Estimates, from a fitted model

Columns: ML-estimated energy of formation [eV/atom]; ML-estimated highest Γ-point phonon frequency [cm⁻¹]; ML-estimated Young's modulus [GPa]
Cs2Se2 is -1.15, 212, 17
Ag3InTe3 is -0.24, 176, 30
Er2Te2O is -2.35, 400, 73
Mn5Pb3 is 0.04, 213, 80
Zr5Cd3 is -0.17, 219, 110
MnAu3Cl11 is -0.55, 422, 18
AgCs2I6In is -1.06, 158, 20
Ho7FeO12 is -3.63, 666, 180
TbNbSiO6 is -3.32, 1043, 180
Li3Pr3FeN5 is -1.06, 706, 140
Ba2SrCl6 is -2.92, 205, 36
Sr2Gd4Ga2Cd4O15 is -2.69, 670, 130
CeAs7 is -0.43, 265, 79
AgSn is -0.01, 158, 61
ScIn is -0.54, 201, 79
tetragonal SbCl2 (I41/a, No. 88) is -0.78, 314, 21
Sm3O4 is -3.78, 500, 150
Ga7Se10 is -0.86, 293, 59
Pm4BH12Br3O12 is -2.06, 3437, 64
Cs2LiYbCl6 is -2.45, 296, 31
Sm2STe2 is -1.88, 237, 68
Ga2CuAu3Cl17 is -0.73, 446, 14
Gd2In3Pd3Pt is -0.86, 197, 90
Cl12Dy3Sc is -2.54, 337, 31